Learned estimates of DFT results for possibly hypothetical materials (not simulated directly):

With ML-r2SCAN+rVV10, we obtain for I-42d AgGaTe2(110) on Fm-3m Ir(100) (remark: this method failed a lab check) a work of separation per unit area of 2.71 J/m^2. Calculations on the W₂C(010)/Ca₂PI(101̄4) interface, coincidence cell 3 with ML-r2SCAN+rVV10 (remark: this method failed a lab check) yield a work of separation per unit area of 1.82 J/m^2. Calculations on the SrMg₂N₂(0001)/hexagonal GaN(112̄0) interface with ML-r2SCAN+rVV10 (remark: this method failed a lab check) yield a work of separation per unit area of 2.14 J/m^2. With ML-r2SCAN+rVV10, we obtain for the AgCl(100)/SrSe(100) interface (remark: this method failed a lab check) a work of separation per unit area of 0.83 J/m^2. With ML-r2SCAN+rVV10, we obtain for the MnPt(110)/PtAl(100) interface (remark: this method failed a lab check) a work of separation per unit area of 3.33 J/m^2. With ML-r2SCAN+rVV10, we obtain for the SrMg(110)/SrTl(110) interface (remark: this method failed a lab check) a work of separation per unit area of 1.23 J/m^2. With ML-r2SCAN+rVV10, we obtain for the ZrSi₂(010)/YZn(100) interface (remark: this method failed a lab check) a work of separation per unit area of 3.94 J/m^2. With ML-r2SCAN+rVV10, we obtain for I4/mmm Ba2SnO4(001) on I41/a CaMoO4(101) (remark: this method failed a lab check) a work of separation per unit area of 0.81 J/m^2. With ML-r2SCAN+rVV10, we obtain for the Ca₅P₃O₁₂F(112̄0)/monoclinic BiVO₄(110) interface (remark: this method failed a lab check) a work of separation per unit area of 0.88 J/m^2. With ML-r2SCAN+rVV10, we obtain for the MoB(001)/RbN₃(001) interface (remark: this method failed a lab check) a work of separation per unit area of 0.75 J/m^2. Calculations on the SrHfO₃(010)/Ge₂As₂Te₅(0001) interface with ML-r2SCAN+rVV10 (remark: this method failed a lab check) yield a work of separation per unit area of 0.47 J/m^2. With ML-r2SCAN+rVV10, we obtain for the Y₂Ge₂O₇(100)/t-HfO₂(101) interface (remark: this method failed a lab check) a work of separation per unit area of 1.60 J/m^2. Calculations on the Ti₂AlC(0001)/AlP(110) interface with ML-r2SCAN+rVV10 (remark: this method failed a lab check) yield a work of separation per unit area of 3.10 J/m^2. Calculations on the BiTaO₄(010)/Ru₄Si₃(001) interface with ML-r2SCAN+rVV10 (remark: this method failed a lab check) yield a work of separation per unit area of 1.37 J/m^2. Calculations on the PbSe(100)/In₆S₇(001) interface with ML-r2SCAN+rVV10 (remark: this method failed a lab check) yield a work of separation per unit area of 0.42 J/m^2. Calculations on the YbIn(100)/AlSb(100) interface with ML-r2SCAN+rVV10 (remark: this method failed a lab check) yield a work of separation per unit area of 2.07 J/m^2.